Output of a DFT surrogate (not simulated directly):

With ML-r2SCAN, we obtain for Cu₃TeMo₂PO₁₄ (Pnma, orthorhombic) a conduction-band effective mass of 9.2 m_e.
With ML-HSE06, we obtain for Y3Ti2O6 (I4/mmm) a predicted VBM–CBM gap of 0.00 eV.
Calculations on CuScGaF7 (P-1) with ML-r2SCAN yield a predicted VBM–CBM gap of 1.85 eV.
Calculations on the (010) surface of Ba(BH4)2 (Fddd) (from the bulk band edges) with ML-HSE06 yield a valence band maximum below the vacuum level of 8.18 eV.